Estimates for ideal, clean interfaces

[estimated r2SCAN+rVV10] BaTe2(112) [I4/mcm] on top of BaTiO3(110) [P4mm]: W_sep = 1 J/m2
[estimated r2SCAN+rVV10] P6222 TaGe2(0001) on Pm-3m TiTc(100): W_sep = 4.6 J/m2
[estimated r2SCAN+rVV10] Fm-3m Co2FeSi(100) on Aem2 Bi2TeO5(100) (remark: this method failed a lab check: work of separation): W_sep = 1.6 J/m2
[estimated r2SCAN+rVV10] KHgF3(110) [Pm-3m] on top of SnO2(110) [P4_2/mnm]: W_sep = 1.7 J/m2
[estimated r2SCAN+rVV10] MgCl2(0001) [P-3m1] on top of SiS2(100) [Ibam]: W_sep = 0.1 J/m2
[estimated r2SCAN+rVV10] Pm-3m LaCd(100) on I4/mcm Co2B(101): W_sep = 3.7 J/m2
[estimated r2SCAN+rVV10] HfRu(100) [Pm-3m] on top of AgCuS(100) [Cmcm] (remark: this method failed a lab check: work of separation): W_sep = 3 J/m2
[estimated r2SCAN+rVV10] MgAu(110) [Pm-3m] on top of Ba3As2O8(01-12) [R-3m] (remark: this method failed a lab check: work of separation): W_sep = 1 J/m2
[estimated r2SCAN+rVV10] P21/c Co2Al9(001) on P4/nmm ThOSe(001) (remark: this method failed a lab check: work of separation): W_sep = 0.8 J/m2
[estimated r2SCAN+rVV10] BAs(110) [F-43m] on top of Ag2O(110) [Pn-3m]: W_sep = 1.4 J/m2
[estimated r2SCAN+rVV10] HfIr3(100) [Pm-3m] on top of Ni3Sn4(001) [C2/m]: W_sep = 4.7 J/m2
[estimated r2SCAN+rVV10] Tm(10-10) [P6_3/mmc] on top of Cu6Sn5(001) [C2/c]: W_sep = 2.9 J/m2